1. MgAl4GaNi8HgO17 (R3): ML-r²SCAN+U shifted to the HSE06 gap refractive index extrapolated to infinite wavelength 2.19
2. InAlHo3Sr (#129): ML-r2SCAN reflectance dip wavelength 447 nm